Surrogate-model predictions for possibly hypothetical materials (not first-principles results).

Calculations on Sc3Ga5Si4Ru10 (P63/m) with ML-r²SCAN yield a plasma frequency ω_p of 1.96 eV.
Calculations on non-crystalline B0.73Mg0.27Ox with ML-r²SCAN+rVV10 (remark: a learned potential made the glass) yield a formation energy relative to the pure elements of -2.65 eV per atom.
With ML-r²SCAN+rVV10, we obtain for monoclinic Tl2Si2S5(0 0 1) surface (C2/c, #15) a surface energy per unit area of 0.22 J m-2.
Calculations on a Pt(100)/Cu2ZnSnSe4(100) stack with ML-r²SCAN+rVV10 with HSE06 band edges (remark: this method failed a lab check) yield an n-type Schottky barrier of 0.29 eV.
Calculations on orthorhombic Ac2PtSn6 (Cmmm, #65) with ML-r²SCAN yield a bulk modulus of 61 GPa.
Calculations on orthorhombic Ta2N3F(0 1 1) surface (Amm2, #38) with ML-r²SCAN yield a surface energy per unit area of 0.99 J m-2.
With ML-r²SCAN+rVV10, we obtain for monoclinic C15H11BrF3PO2S (P21, #4) an estimated bandgap energy of 3.48 eV.
Calculations on NbRu(101) grown on CaAl4O7(100) with ML-r²SCAN+rVV10 (remark: this method failed a lab check) yield a work of separation per unit area of 1.39 J m-2.
Calculations on monoclinic Li2UBr6 (C2/m, #12) with ML-r²SCAN+U+rVV10 yield a shear modulus of 8.1 GPa.
With ML-r²SCAN+rVV10, we obtain for triclinic C20H20Cl2P2As4 (P-1, #2) an average electron effective mass of 3.3 mₑ.
Calculations on the InGaAs (In fraction 0.6875)–In0.8125Ga0.1875As0.0625P0.9375 heterointerface on In0.9375Al0.0625As(001) with ML-HSE06 with spin–orbit coupling (remark: this method failed a lab check) yield a ΔE_v (first layer relative to the second layer) of 0.23 eV.
Calculations on AgCd2GaS4(100) grown on TbVO4(100) with ML-r²SCAN+rVV10 (remark: this method failed a lab check) yield a work of separation per unit area of 0.67 J m-2.
With ML-r²SCAN, we obtain for rhombohedral BiPO4 (bismuth(III) phosphate) (R3, #146) an average electron effective mass of 1.29 mₑ.
Calculations on the Si2N2O(110) (sinoite structure)–Os(0001) interface with ML-r²SCAN+rVV10 (remark: this method failed a lab check) yield an interface separation energy of 2.12 J m-2.
Calculations on the Rh(100)/Bi2Te3 monolayer contact with ML-r²SCAN+rVV10 yield a work per unit area to rigidly separate the interface of 3.07 J m-2.
With ML-r²SCAN+rVV10, we obtain for amorphous Al40Te60 (remark: a learned potential made the glass) an elastic modulus (E) of 29.9 GPa.
With ML-r²SCAN, we obtain for hexagonal CeCuPb (P63/mmc, #194) a bulk resistivity at room temperature of 60 μΩ·cm.
Calculations on rhombohedral Zr5Ge4 (R3, #146) with ML-r²SCAN yield a bulk modulus of 127 GPa.
Calculations on cubic AgAlCr4S8 (F-43m, #216) with ML-r²SCAN+D4 yield a bulk modulus of 93 GPa.
With ML-DD-r²SCANH with spin-orbit coupling, we obtain for rhombohedral ZrPt(BO3)2 (R-3, #148) an estimated bandgap energy of 4.26 eV.
Calculations on trigonal Hf2ON2 (P-3c1, #165) with ML-r²SCAN yield a hole effective mass of 0.90 mₑ.
With ML-r²SCAN with HSE06 band edges, we obtain for a Sm dopant on a K site (Sm_K) in rhombohedral KGdO2 (R-3m, #166) (defect formation energy minimized over growth conditions) (remark: further charges may be stable) a formation energy (E_F = E_g/2) of -0.58 eV.
With ML-r²SCAN, we obtain for orthorhombic Ca24ZrInPt5Rh5 (Immm, #71) a plasma frequency ω_p of 1.90 eV.
Calculations on TmIn3(100) grown on Ta2C(10-10) with ML-r²SCAN+rVV10 (remark: this method failed a lab check) yield a work of separation per unit area of 3.55 J m-2.